Within ML-r2SCAN+rVV10, bilayer MnCl2F12 (remark: this method failed a lab check) is found to have a separation energy per unit area of 0.227 J/m2.